A fitted model's guesses for materials that may not exist (not simulated directly).

We ran ML-r²SCAN+rVV10 with HSE06 band edges on I4/mmm Pt2Si(100) on I4/mmm Ba2ZrO4(001) (remark: this method failed a lab check) and found that its Schottky barrier to the conduction band is 2.0 eV. When Au at infinite dilution in cubic Al (Fm-3m) is calculated with ML-r2SCAN meta-GGA, the enthalpy of solution from the pure element is -0.5 eV. We ran ML-r2SCAN meta-GGA on the (1 1 0) face of CsCl-type NdZn and found that its work function Φ is 3.2 eV. We ran an ML model of a dielectric-dependent hybrid with spin–orbit coupling on the BiAl0.75Sc0.25O3–CaGeO3 heterointerface, pseudomorphic on SrTi0.5Ge0.5O3(001) (remark: this method failed a lab check) and found that its valence-band edge of BiAl₀.₇₅Sc₀.₂₅O₃ above that of CaGeO₃ is 1.1 eV. We ran ML-HSE06 hybrid DFT on the (0 1 -1) face of triclinic Y₂Mg₂O₇ (P-1) (from the bulk band edges) and found that its ionization potential is 6.6 eV. When tetragonal Sn₂SiAs₄ (P-42₁m) is calculated with ML-r²SCAN+rVV10, the formation enthalpy is 0.0 eV/atom. When triclinic Na₆Ta₄O₁₀·4H₂O (P-1) is calculated with ML-r2SCAN meta-GGA, the hole effective mass m_p* is 7 m_0. When orthorhombic B₅CN₄ (Immm) is calculated with ML-r2SCAN meta-GGA, the shear modulus of elasticity is 125 GPa. We ran ML-r2SCAN meta-GGA on rhombohedral Zr₂TaTiNi₄Ge₈ (R-3) and found that its incompressibility is 152 GPa. We ran ML-HSE06 with spin–orbit coupling on the Ge₁₋ₓSnₓ (x = 0.125)/Al₀.₅₆₂₅Ga₀.₄₃₇₅As₀.₃₇₅P₀.₆₂₅ heterojunction grown on Ge(110) (remark: this method failed a lab check) and found that its conduction-band edge of Al₀.₅₆₂₅Ga₀.₄₃₇₅As₀.₃₇₅P₀.₆₂₅ above that of Ge₀.₈₇₅Sn₀.₁₂₅ is 0.3 eV. When Ba7NiH16O16 (P21/c) is calculated with ML-r2SCAN meta-GGA, the hole effective mass m_p* is 23 m_0. When triclinic MgMo₄WO₁₄ (P1) is calculated with ML-HSE06 hybrid DFT, the predicted band gap E_g is 0.9 eV.